Estimated by a model fitted to DFT

Calculations on CoAl (111) on top of Ti$_3$SiC$_2$ (0001) with ML-estimated r2SCAN+rVV10 yield an ideal work of separation (W$_{sep}$) of 5.05 J/m^2.

With ML-estimated r2SCAN+rVV10, we obtain for Ta$_2$C (0001) on top of NbIr$_3$ (100) an ideal work of separation (W$_{sep}$) of 6.97 J/m^2.

With ML-estimated r2SCAN+rVV10, we obtain for HgIn (10$\bar{1}$4) on top of Nb$_2$B$_3$ (111) an ideal work of separation (W$_{sep}$) of 1.97 J/m^2.

Calculations on Ag (111) on top of LiOH (001) with ML-estimated r2SCAN+rVV10 (remark: this method failed a lab check: work of separation) yield an ideal work of separation (W$_{sep}$) of 0.37 J/m^2.

Calculations on Bi (01$\bar{1}$2) on top of bcc W (110) with ML-estimated r2SCAN+rVV10 yield an ideal work of separation (W$_{sep}$) of 2.64 J/m^2.

With ML-estimated r2SCAN+rVV10, we obtain for MoGe$_2$ (001) on top of Ti$_8$C$_5$ (0001) an ideal work of separation (W$_{sep}$) of 4.11 J/m^2.

With ML-estimated r2SCAN+rVV10, we obtain for InP (110) on top of BaMg$_2$Bi$_2$ (0001) an ideal work of separation (W$_{sep}$) of 0.84 J/m^2.

Calculations on Co$_2$MnAl (100) on top of SrTiO$_3$ (100) with ML-estimated r2SCAN+rVV10 (remark: this method failed a lab check: work of separation) yield an ideal work of separation (W$_{sep}$) of 2.99 J/m^2.

With ML-estimated r2SCAN+rVV10, we obtain for I-43d Sc4C3(100) on Fm-3m NaH(100) an ideal work of separation (W$_{sep}$) of 1.05 J/m^2.

With ML-estimated r2SCAN+rVV10, we obtain for PdGe (011) on top of NaInSe$_2$ (01$\bar{1}$2) (remark: this method failed a lab check: work of separation) an ideal work of separation (W$_{sep}$) of 0.57 J/m^2.

With ML-estimated r2SCAN+rVV10, we obtain for I4/mmm Sr2TiO4(001) on I4/mmm Cs2HgO2(001) an ideal work of separation (W$_{sep}$) of 0.26 J/m^2.

Calculations on YZn (110) on top of MgSc$_2$S$_4$ (110) with ML-estimated r2SCAN+rVV10 (remark: this method failed a lab check: work of separation) yield an ideal work of separation (W$_{sep}$) of 1.42 J/m^2.

With ML-estimated r2SCAN+rVV10, we obtain for LaB$_6$ (111) on top of Pd (110) an ideal work of separation (W$_{sep}$) of 2.87 J/m^2.

With ML-estimated r2SCAN+rVV10, we obtain for Cu$_2$GeTe$_3$ (121) on top of Ta$_5$Si$_3$ (110) an ideal work of separation (W$_{sep}$) of 3.1 J/m^2.

Calculations on HoMg (100) on top of WO$_3$ (001) with ML-estimated r2SCAN+rVV10 (remark: this method failed a lab check: work of separation) yield an ideal work of separation (W$_{sep}$) of 4.47 J/m^2.

Calculations on Pmmn CuTe(001) on P42/mnm RuO2(100) with ML-estimated r2SCAN+rVV10 yield an ideal work of separation (W$_{sep}$) of 0.35 J/m^2.

With ML-estimated r2SCAN+rVV10, we obtain for RuAl (110) on top of K$_2$Pt (110) (remark: this method failed a lab check: work of separation) an ideal work of separation (W$_{sep}$) of 1.68 J/m^2.

Calculations on NdMg$_2$ (111) on top of K$_2$PdCl$_6$ (111) with ML-estimated r2SCAN+rVV10 (remark: this method failed a lab check: work of separation) yield an ideal work of separation (W$_{sep}$) of 2.53 J/m^2.

Calculations on P-6m2 WN(10-10) on P6/mmm YCu5(0001) with ML-estimated r2SCAN+rVV10 yield an ideal work of separation (W$_{sep}$) of 2.9 J/m^2.

With ML-estimated r2SCAN+rVV10, we obtain for I-43d Cu15Si4(100) on Fm-3m LaBi(100) an ideal work of separation (W$_{sep}$) of 1.61 J/m^2.

Calculations on Al (111) bonded to HfO$_2$ (111) (baddeleyite structure) with ML-estimated r2SCAN+rVV10 (remark: this method failed a lab check: a work of adhesion's change between two substrates) yield a separation work of 1.15 J/m^2.

With ML-estimated r2SCAN+rVV10, we obtain for NbAu$_2$ (10$\bar{1}$0) on top of Pd (100) an ideal work of separation (W$_{sep}$) of 5.37 J/m^2.

Calculations on Mo$_2$C (010) on top of SrSn (010) with ML-estimated r2SCAN+rVV10 yield an ideal work of separation (W$_{sep}$) of 2.09 J/m^2.

With ML-estimated r2SCAN+rVV10, we obtain for Na (110) bonded to LiTaO$_3$ (11$\bar{2}$0) (lithium niobate type) (remark: this method failed a lab check: a work of adhesion's change between two substrates) a separation work of 0.99 J/m^2.

With ML-estimated r2SCAN+rVV10, we obtain for Pt$_2$Ge (10$\bar{1}$0) on top of cubic C (110) (remark: this method failed a lab check: work of separation) an ideal work of separation (W$_{sep}$) of 3.79 J/m^2.

Calculations on Nb$_2$Se (100) on top of BAs (110) with ML-estimated r2SCAN+rVV10 (remark: this method failed a lab check: work of separation) yield an ideal work of separation (W$_{sep}$) of 1.84 J/m^2.

Calculations on Cmcm CaAg(010) on F-43m AgI(110) with ML-estimated r2SCAN+rVV10 (remark: this method failed a lab check: work of separation) yield an ideal work of separation (W$_{sep}$) of 1.16 J/m^2.

Calculations on InPS$_4$ (100) on top of GdGaO$_3$ (110) with ML-estimated r2SCAN+rVV10 yield an ideal work of separation (W$_{sep}$) of 0.62 J/m^2.

With ML-estimated r2SCAN+rVV10, we obtain for KAuO$_2$ (010) on top of AgGaSe$_2$ (101) an ideal work of separation (W$_{sep}$) of 0.29 J/m^2.

With ML-estimated r2SCAN+rVV10, we obtain for TiAl (101) bonded to HfN (110) (rock salt type) (remark: this method has passed no lab check, and failed one on pairs that react) a separation work of 3.35 J/m^2.

Calculations on Cmcm CaAg(001) on F-43m ZnTe(100) with ML-estimated r2SCAN+rVV10 (remark: this method failed a lab check: work of separation) yield an ideal work of separation (W$_{sep}$) of 1.33 J/m^2.

Calculations on F-43m AlP(110) on P-3m1 CaMg2Sb2(0001) with ML-estimated r2SCAN+rVV10 yield an ideal work of separation (W$_{sep}$) of 0.91 J/m^2.